Ca2Ga2Se2S3 (space group P-3m1) by ML-DFT-HSE06 → heat of formation -1.42 eV/atom
Ti2SiIr3O12 (space group I4mm) by ML-r²SCAN+rVV10 → heat of formation -2.03 eV/atom
Cu2ZnZr3 (space group Cm) by ML-DFT-r2SCAN → heat of formation -0.17 eV/atom
La2Ni2Ga (space group Cmmm) by ML-DFT-r2SCAN → heat of formation -0.44 eV/atom
Pt8MnGa2 (space group Immm) by ML-DFT-r2SCAN → heat of formation -0.45 eV/atom
Ra3SnO (space group Pm-3m) by ML-r²SCAN+rVV10 → heat of formation -1.47 eV/atom
LiYSi (space group P4/nmm) by ML-vdW-DF-cx → heat of formation -0.59 eV/atom
Ta2Co9Sb (space group P4/mmm) by ML-DFT-r2SCAN → heat of formation 0.01 eV/atom
ordered SrCaZr0.5Ti0.5S4 (space group Pbam) by ML-r²SCAN+rVV10 → heat of formation -2.11 eV/atom
Ba6RhTe2I3 (space group C2/m) by ML-r²SCAN+rVV10 → heat of formation -1.56 eV/atom
Fe2SiN (space group P63/mmc) by ML-DFT-r2SCAN → heat of formation -0.11 eV/atom
Hf3In2SbTe6 (space group Immm) by ML-r²SCAN+rVV10 → heat of formation -0.64 eV/atom